# Learned estimates of DFT results for materials that may not exist

Calculations on HoNiGa5 (space group P4/mmm) with ML-DFT-r2SCAN yield an interband ε2 (0.5 eV) of 49.
With ML-DFT-r2SCAN, we obtain for La4IrSb (space group C2/c) an interband ε2 (0.5 eV) of 66.
With ML-DFT-r2SCAN, we obtain for V2Zn2Ni3Ir (space group P321) an interband ε2 (0.5 eV) of 70.
Calculations on Ba6Ga2Ag9Sn2Pd9 (space group Pmmm) with ML-DFT-r2SCAN yield an interband ε2 (0.5 eV) of 58.
Calculations on Hf3Mo3B4 (space group Amm2) with ML-DFT-r2SCAN yield an interband ε2 (0.5 eV) of 45.3.
Calculations on NiHfRh2In4 (space group Amm2) with ML-DFT-r2SCAN yield an interband ε2 (0.5 eV) of 56.
With ML-DFT-r2SCAN, we obtain for RhSn2Zn2 (space group P4/mbm) an interband ε2 (0.5 eV) of 55.
With ML-DFT-r2SCAN, we obtain for Mn3V (space group C2) an interband ε2 (0.5 eV) of 56.
Calculations on AsZr2O2 (space group I4/mmm) with ML-DFT-r2SCAN yield an interband ε2 (0.5 eV) of 9.4.
Calculations on NiGa2As6 (space group P-31m) with ML-r2SCAN+rVV10 yield an interband ε2 (0.5 eV) of 33.6.
Calculations on Cu5Zn3 (space group Cmmm) with ML-DFT-r2SCAN yield an interband ε2 (0.5 eV) of 26.6.
Calculations on Zn2Rh2Ga (space group P4/nmm) with ML-DFT-r2SCAN yield an interband ε2 (0.5 eV) of 25.2.
Calculations on La3Ni4Au7 (space group C2/m) with ML-DFT-r2SCAN yield an interband ε2 (0.5 eV) of 68.
With ML-DFT-r2SCAN, we obtain for Mg2Rh5Ir (space group Pbam) an interband ε2 (0.5 eV) of 147.
Calculations on Y4Mn4V5Sb2Rh3 (space group C2/m) with ML-DFT-r2SCAN yield an interband ε2 (0.5 eV) of 53.
Calculations on Cr3Fe10Sb11 (space group P-3m1) with ML-DFT-r2SCAN yield an interband ε2 (0.5 eV) of 53.
Calculations on Dy2RuPd (space group P4/mmm) with ML-DFT-r2SCAN yield an interband ε2 (0.5 eV) of 61.
Calculations on Y2AgB (space group Fm-3m) with ML-DFT-r2SCAN yield an interband ε2 (0.5 eV) of 45.0.
With ML-DFT-r2SCAN, we obtain for Ti4O5S (space group C2/m) an interband ε2 (0.5 eV) of 17.6.
Calculations on CaCo5Si3 (space group Cmcm) with ML-DFT-r2SCAN yield an interband ε2 (0.5 eV) of 63.
With ML-DFT-r2SCAN, we obtain for Ti11Au3N9 (space group P3m1) an interband ε2 (0.5 eV) of 91.
Calculations on Mn4CoCu27Ir5W (space group R-3m) with ML-DFT-r2SCAN yield an interband ε2 (0.5 eV) of 103.
With ML-DFT-r2SCAN, we obtain for Ti12SnBi3 (space group Imm2) an interband ε2 (0.5 eV) of 55.
Calculations on Zr2PdAl3 (space group P63/mmc) with ML-DFT-r2SCAN yield an interband ε2 (0.5 eV) of 59.